Estimates, from a fitted model

Columns: ML-estimated compression modulus [GPa]; ML-estimated enthalpy of formation [eV per atom]; ML-estimated Debye temperature [K]
iridium(III) iodide, 22.8, -0.22, 127
NdInN2, 142, -0.9, 394
PbZr₃, 96, -0.38, 203
RhMn₇ (Fm3̄m, no. 225), 109, -0.14, 411
ZnTiGe, 110, -0.45, 423
La₃Te₂S₃, 56, -2.1, 231
RuSi₀.₇Ge₀.₃, 200, -0.57, 450
PtB₂O₅, 138, -1.9, 559
LiHgC3N3O3, 19.0, -0.53, 216
MoTi₂, 147, -0.10, 318
Ni₂Ba, 60, -0.06, 177
GaSb₄S₈ (F4̄3m, no. 216), 31.1, -0.39, 219
Ba4NbGaO8, 98, -3.0, 341
NiTbB₅O₁₀, 194, -2.8, 771
C₀.₃Hf₀.₇N, 237, -1.5, 421
Fe₇As₄ (C2/m, no. 12), 124, -0.15, 306
Fe₃RbK₂P₄ClO₁₄, 59, -2.3, 417
MnK₂P₂H₂Se₈F₂, 19.8, -0.9, 180
BaIr₂O₆, 106, -1.4, 281
Zn₂ZrSi₂, 110, -0.46, 448
Cr0.9Fe0.1, 184, 0.07, 571
Te₅O₄Se, 34.5, -0.67, 202
PrB₂O₂, 129, -2.4, 488
FeMg₃CaK₃F₁₄ (R3̄m, no. 166), 60, -3.5, 441
Ni₀.₅₆Au₀.₄₄, 175, 0.02, 256
Ni₂Pd, 183, -0.03, 372
Cu₂Al₆Na₆N₁₅, 93, -0.73, 555
Zr₂BSe₀.₀₆S₀.₉₄, 151, -1.4, 459
NiOs₂Si, 296, -0.24, 311
TiMgTaHf, 96, 0.00, 255
Tl₁.₈₅Cd₀.₁₅Mn₂O₇, 201, -1.5, 377
hafnium monosulfide, 154, -1.6, 342